Within ML-r2SCAN+rVV10, Pb2RaOS2 (space group P-3m1) is found to have an estimated minimum direct band gap of 1.74 eV.
Within ML-r2SCAN+rVV10, PtFr2P2 (space group Cm) is found to have an estimated minimum direct band gap of 1.11 eV.
Within ML-HSE06 hybrid DFT, ZnMn2GeTe3S (space group Cm) is found to have an estimated minimum direct band gap of 1.29 eV.
V2Ta4Sc3N13 (space group P21) was studied in ML-HSE06 hybrid DFT, where its estimated minimum direct band gap equals 1.54 eV.
Within ML-HSE06 hybrid DFT, Rb3HSe2O8 (space group C2/m) is found to have an estimated minimum direct band gap of 5.99 eV.
Within ML-r2SCAN0, Mg3Lu4O9 (space group R32) is found to have an estimated minimum direct band gap of 6.15 eV.
Within ML-r2SCAN meta-GGA, ordered Cd0.5Zn0.5Te0.5Se0.5 (space group R3m) is found to have an estimated minimum direct band gap of 1.08 eV.
Within ML-r2SCAN meta-GGA, SnAl2BaO6 (space group P-1) is found to have an estimated minimum direct band gap of 4.11 eV.